Estimates for ideal, clean interfaces

Calculations on P42/mbc SeO2(100) on P3121 Se(10-10) with ML-r2SCAN+rVV10 yield a work of separation per unit area of 0.2 J m-2.

Calculations on body-centered cubic W (111)/L12 VRh₃ (110) with ML-r2SCAN+rVV10 yield a work of separation per unit area of 6.1 J m-2.

Calculations on the Nb (110)–Ti-terminated Ti₃AlC₂ (0001) interface with ML-r2SCAN+rVV10 (remark: this method has passed no lab check, and failed one on pairs that react) yield an interface separation energy of 4.4 J m-2.

Calculations on face-centered cubic Pb (111)/trigonal Li₂CeP₂ (0001) with ML-r2SCAN+rVV10 (remark: this method failed a lab check: work of separation) yield a work of separation per unit area of 0.7 J m-2.